Estimates, from a fitted model

# ML-estimated characteristic Debye temperature [kelvin]; ML-estimated heat conductivity [W/m·K]; ML-estimated Young's modulus [GPa]
Zr0.6Y0.4Ni: 275 10.7 100
KYW2N8: 321 5.8 98
Zr4Mn2O: 307 3.52 154
Sc0.1TaTi0.9GaO6: 559 3.42 252
Fe0.73Pd0.27: 338 42.5 142
La0.9Y0.1Cu0.4Te2: 213 0.80 67
AgSb: 164 21.8 43.5
Zr2Ni0.62Fe0.38: 228 7.4 77
Be2FeCoO5: 669 10.1 227
Lu0.13Sc0.87MnSi: 455 4.25 175
CsSi2: 211 1.47 31.8
Be5V: 924 48.3 282
LaFeC2 (space group Amm2): 438 6.5 179
Mn2SiIr: 373 8.9 232
NbCo2Si2: 540 34.0 305
LuNiAl4Sn2 (space group R-3m): 335 28.2 119